These calculated values have been blurred a little, so none is exact.

Here the shift of the electron barrier for the aluminum impurity occupying silicon site 1 in plane 3, surrounded by 4 Si, at an amorphous Ti0.50Si0.50 contact on silicon (sample 11) is given by approximate r2SCAN (Ansatz, unrelaxed) as 0.22 eV.
For the binding energy (positive if they attract) (B_Si(-1) + O_i(-2) → B_Si–O_i(-3)) for B on Si's site next to interstitial O in β-Si3N4 (P63/m) (remark: the host may rearrange around B_Si–O_i(-3); B_Si–O_i can rearrange into a lower defect; the host may rearrange around O_i(-2)), the approximate DFT-r2SCAN value is -0.5 eV.
If you need the segregation energy (from the interior of AlN) for Fe in place of Al or Ga at the interface of AlN on GaN(0001) (2.85×10¹⁴ per cm²), approximate DFT-r2SCAN gives about -0.05 eV.
We report the approximate r2SCAN (VASP, relaxed) shift of the electron barrier for substitutional S on Ge site 4 (2 Ti and 3 Ge neighbors) in layer 1 of the a-Ti0.50Ge0.50/Ge interface (sample 3) as about -0.12 eV.
Checked the approximate DFT-r2SCAN segregation energy (from the interior of InP) for a substitutional Ge impurity (Ga or In site) at the In0.5Ga0.5As/InP(001) interface (1.43 × 10¹⁴ atoms per square centimeter) and got about -0.19 eV.
Note on a Sr–vacancy defect pair (Sr(Hf)–V(O)) in hafnium dioxide (Pca21): metastable transition level below conduction band (+1/0) with approximate DFT-HSE06 is about 5.2 eV.
The transition level above valence band (+1/0) obtained with approximate DFT-r2SCAN for a Zr–vacancy defect pair (Zr(Hf)–V(O)) in monoclinic hafnium dioxide is 3.20 eV.
According to approximate DFT-r2SCAN, the upper bound on the migration barrier (in all three dimensions) for S-vacancy-assisted migration of S-site Cl in bulk 2H-molybdenum(IV) sulfide (P63/mmc, q = +1) (remark: In r2SCAN, at the highest saddle, a mostly empty level lies below the host's valence edge, so the defect may not quite hold this charge there) equals about 4.87 eV.
